A fitted model's guesses for known or invented materials (not calculations):

## Mg16Zr7PdO32 (C2/m)
ML-r²SCAN results
K0: 135 GPa

## NiTi2Te4 (P-3m1)
ML-r²SCAN results
K0: 43.5 GPa